Estimates, from a fitted model

ML-estimated fundamental band gap [eV]:
LiGd2TaO6 | 5.02
TlInSe1.98S0.02 (space group I4/mcm) | 1.26
Ti0.92Ba0.08S3 | 1.03
Rb3Nb2AsS11 | 2.04
NaNdO2 | 5.09
KTa0.6Nb0.4O3 | 3.28
V2Cu2I0.28O6.72 (space group C2/c) | 1.83
orthorhombic Ca3GaTe4Cl (space group Pnma, no. 62) | 1.97
Gd4GaAsS9 | 2.42
KTb(TiO3)2 | 3.25
Nb2NiS6 | 0.53
C3.8N0.2Sr2Ge | 2.47
Pt(CN)2 | 3.25
ZnAg2GeSe4 (space group Ama2) | 1.51
Re0.3V0.7O3 | 2.02
rhombohedral Ca3Al3Sb5 (space group R-3c, no. 167) | 0.88
CsV0.12Al2.88Se8O21 | 3.79
Co1.85Ni1.15O4 | 1.35
NaInS1.36Se0.64 | 2.72
rhombohedral CdSbSe3 (space group R-3, no. 148) | 1.43
Ba2InP0.25As0.75O6 | 3.59
Be2SnGeAs4 | 1.25
Sn0.15Te0.16Pb0.84Se0.85 | 0.12
As3O8 | 3.98